According to ML-r²SCAN+rVV10, (HfO2)0.828(Ta2O5)0.075(GeO2)0.097 glass (remark: a learned potential made the glass) has a Young's modulus of 135 GPa.
At the ML-r²SCAN+rVV10 level, amorphous Ni74Si22Mg4 oxide (remark: a learned potential made the glass) shows a Young's modulus of 97 GPa.
According to ML-r²SCAN+rVV10, Sn21Ge15S64 glass (remark: a learned potential made the glass) has a Young's modulus of 21.5 GPa.
According to ML-r²SCAN+rVV10, (Ta2O5)0.607(ZrO2)0.291(Al2O3)0.103 glass (remark: a learned potential made the glass) has a Young's modulus of 99 GPa.
According to ML-r²SCAN+rVV10, Sr44Si56 glass (density 2.412 g/cm³) (remark: a learned potential made the glass) has a Young's modulus of 54 GPa.
At the ML-r²SCAN+rVV10 level, amorphous Al77Zr13Ta10 oxide (remark: a learned potential made the glass) shows a Young's modulus of 151 GPa.
At the ML-r²SCAN+rVV10 level, amorphous Si51Ti32Zr14Sr3 oxide (remark: a learned potential made the glass) shows a Young's modulus of 76 GPa.
According to ML-r²SCAN+rVV10, (SiO2)0.387(SnO2)0.356(ZnO)0.209(In2O3)0.047 glass (remark: a learned potential made the glass) has a Young's modulus of 91 GPa.
According to ML-r²SCAN+rVV10, (Ga2O3)0.234(In2O3)0.226(HfO2)0.307(ZnO)0.234 glass (remark: a learned potential made the glass) has a Young's modulus of 113 GPa.
At the ML-r²SCAN+rVV10 level, Ge31Sb23S46 glass (remark: a learned potential made the glass) shows a Young's modulus of 29.0 GPa.
According to ML-r²SCAN+rVV10, amorphous Sb25Ag12S58Se5 (remark: a learned potential made the glass) has a Young's modulus of 24.5 GPa.
At the ML-r2SCAN level, Pt82Ni18 glass (remark: a learned potential made the glass; the modulus is about 15% above a fully relaxed glass's) shows a Young's modulus of 114 GPa.
According to ML-r²SCAN+rVV10, Ag12Ge25Te26Se37 glass (remark: a learned potential made the glass) has a Young's modulus of 25.2 GPa.
According to ML-r²SCAN+rVV10, (TiO2)0.51(ZrO2)0.4(GeO2)0.09 glass (remark: a learned potential made the glass) has a Young's modulus of 124 GPa.
According to ML-r²SCAN+rVV10, amorphous Al53B39La8 oxynitride with 46% N (remark: a learned potential made the glass) has a Young's modulus of 134 GPa.
According to ML-r²SCAN+rVV10, Ge17As11Te39Se33 glass (remark: a learned potential made the glass) has a Young's modulus of 16.9 GPa.
According to ML-r²SCAN+rVV10, (SiO2)0.687(ZrO2)0.303(P2O5)0.01 glass (remark: a learned potential made the glass) has a Young's modulus of 70 GPa.
According to ML-r²SCAN+rVV10, (TiO2)0.41(HfO2)0.32(SrO)0.27 glass (remark: a learned potential made the glass) has a Young's modulus of 99 GPa.
At the ML-r²SCAN+rVV10 level, (ZnO)0.919(Ga2O3)0.054(In2O3)0.027 glass (remark: a learned potential made the glass) shows a Young's modulus of 91 GPa.
At the ML-r²SCAN+rVV10 level, Si0.92B0.08O0.98N0.653 glass (remark: a learned potential made the glass) shows a Young's modulus of 130 GPa.
According to ML-r²SCAN+rVV10, Ga56Si23Se21 glass (remark: a learned potential made the glass) has a Young's modulus of 74 GPa.
According to ML-r²SCAN+rVV10, amorphous Ti10Ge11Te79 (remark: a learned potential made the glass) has a Young's modulus of 21.4 GPa.
According to ML-r²SCAN+rVV10, Ti36Si22H42 glass (density 2.262 g/cm³) (remark: a learned potential made the glass) has a Young's modulus of 141 GPa.
At the ML-r²SCAN+rVV10 level, Al58C20N15O7 glass (density 2.235 g/cm³) (remark: a learned potential made the glass) shows a Young's modulus of 166 GPa.
According to ML-r²SCAN+rVV10, amorphous Ta74Fe26 oxynitride with 49% N (remark: a learned potential made the glass) has a Young's modulus of 135 GPa.
According to ML-r²SCAN+rVV10, amorphous Hf48Si26Ge20B6 oxide (remark: a learned potential made the glass) has a Young's modulus of 91 GPa.
At the ML-r²SCAN+rVV10 level, B0.74Al0.26O1.286N0.143 glass (remark: a learned potential made the glass) shows a Young's modulus of 57 GPa.
At the ML-r²SCAN+rVV10 level, (ZnO)0.693(Ta2O5)0.17(Ga2O3)0.137 glass (remark: a learned potential made the glass) shows a Young's modulus of 92 GPa.
At the ML-r2SCAN level, Zr67Si33 glass (remark: a learned potential made the glass; the modulus is about 15% above a fully relaxed glass's) shows a Young's modulus of 126 GPa.
According to ML-r²SCAN+rVV10, amorphous Si87Mo5Ba4B4 oxynitride with 22% N (remark: a learned potential made the glass) has a Young's modulus of 88 GPa.
At the ML-r²SCAN+rVV10 level, (ZnO)0.743(Ta2O5)0.198(HfO2)0.06 glass (remark: a learned potential made the glass) shows a Young's modulus of 95 GPa.
According to ML-r²SCAN+rVV10, amorphous Sn60Co29Ta11 oxide (remark: a learned potential made the glass) has a Young's modulus of 120 GPa.